Estimates, from a fitted model

# ML-estimated static relative permittivity; ML-estimated coefficient of thermal conductivity [W/(m K)]; ML-estimated band gap [eV]; ML-estimated Knoop hardness [GPa]
NdNiSe3 = 21 1.4 0.48 2.81
Sr2NiSO6 = 10 2.6 4.07 5.9
LiCl0.3Br0.7 = 12 1.4 7.58 0.294
Cs2KH6N3 = 7.8 1.3 3.18 1.75
Ge(Fe3O5)4 = 20 7.1 2.28 8.9
Ba1.9Sr0.1HoNbCe0.018O6.04 = 40 2.7 3.79 7.7
Eu2V2H6O11 = 10 2.3 3.28 4.58
BiSc(FeO3)2 (R-3) = 38 3.6 1.84 7.3
CaCrCl3 = 7.2 1.3 2.47 1.69
Li2OsCBr5O = 5.6 0.9 2.24 1.15
Sr2CuSi2O7 = 7.9 3.3 3.25 8.6
Mn3Nb2CoO9 (P-3m1) = 20 2.2 2.35 7.1
K3ClO = 9 1.6 3.21 0.92
BaLu2O4 = 18 2.5 4.98 8.3
Sr3LaP3O12 = 10 2.0 7.35 5.6
K0.98Li0.02I (Fm-3m) = 5.1 1.9 6.01 0.086
Cd0.8Ca0.2F2 = 9 1.8 7.07 1.96
CaCoS3 = 13 1.9 0.93 3.85
La3Nd5Se3O21 = 15 2.2 4.45 5.4
BaDy2PdSe5 = 18 1.0 1.18 2.70
In2SnO4 = 18 3.1 2.64 5.9
CaSiP2 = 16 7.7 2.06 6.9
CoSc2S4 = 14 3.2 1.59 4.45
CeAlTe3 = 15 0.79 1.18 1.90
CoSnO3 = 12 8 2.31 7.5
Na0.1Li0.9H2PO3 = 4.9 2.1 8.14 2.47
CeMnO3 = 20 3.4 1.26 9.5
Tb2MnS4 = 14 2.1 2.16 3.09
TaTiGaO6 = 36 3.9 3.48 10.5
LiZnSbO4 = 10 4.8 3.78 6.2
Rb2Al2B2Se7 = 7.0 1.0 2.88 1.98
Sr3N0.9108B0.0092O0.06Sb = 25 1.7 1.12 3.60